Approximate values: calculated results with some random noise added.

Approximate HSE06 + spin-orbit coupling predicts the hole barrier from the first layer into the second for the CdS/Cd₀.₅₆₂₅Hg₀.₄₃₇₅S interface on a (110) InP substrate to be -0.36 eV.
In the approximate DFT-HSE06 description of lead occupying the silicon site at the interface of GaP grown on (001)-oriented silicon (areal density 1.69 × 10¹⁴ cm⁻²), the energy relative to the main interface site (in place of Si, in the third atomic layer of Si) is about -0.02 eV.
The valence offset (film less substrate) for orthorhombic Sb₂S₃(100) grown on orthorhombic BaB₂Se₆(001), according to approximate r2SCAN+rVV10 with HSE06 band edges, is 0.92 eV.
The approximate DFT-r2SCAN transition level above valence band (0/-1) for Hᵢ–W_Mo in 2H-MoS₂ (P6₃/mmc) is 1.3 eV.
In approximate HSE06 + spin-orbit coupling, the segregation energy from the bulk associated with the Sn-on-Si substitution with 7 Ti and 1 Si neighbours in the film of the a-Ti₀.₅₀Si₀.₅₀-on-Si contact (site 7, sample 15) is -0.19 eV.
The value we adopt for the approximate r2SCAN (VASP, relaxed, spin orbit: False) segregation energy from the bulk of Sb for Ge in plane 4 (site 4, with 3 Ge and 1 Si as neighbours) at a contact of amorphous Ti0.50(Si,Ge)0.50 on Si0.5Ge0.5, sample 2 is about -0.25 eV.
What does approximate DFT-r2SCAN give for the migration barrier (in all three dimensions) of diffusion of the Ca_Ga-V_Ga complex in zinc-blende GaP (F-43m, q = -4) (remark: The guest and the vacancy have formal charges of one sign, so they may repel, and be kept together only by the definition; The r2SCAN search in 216 sites also met a path whose top is at only about 1.9 eV)? about 2.3 eV.
Question: For As on Si's site next to Ga on Si's site in diamond cubic Si (Fd-3m), what is the lowest energy found relative to the nearest pair (charge 0, 5.45 Å apart) in approximate DFT-r2SCAN? Answer: 0.39 eV.
Going by approximate DFT-r2SCAN, the transition level above valence band (+1/-1) for S on C's site next to interstitial N in 4H-SiC (P63mc) should be about 2.7 eV.
The approximate r2SCAN+rVV10 with HSE06 band edges functional places the hole barrier for orthorhombic Ta₃S₂(010)/orthorhombic BaH₂(100) (remark: this method failed a lab check: a barrier's change between two metals on one substrate) at 0.85 eV.
[approximate DFT-r2SCAN] The energy relative to the main interface site (in place of Ga, in the second atomic layer of Al0.25Ga0.75As) for B in place of Al or Ga at the interface of Al0.25Ga0.75As on GaAs(001) (1.56×10¹⁴ per cm²) is 0.02 eV.
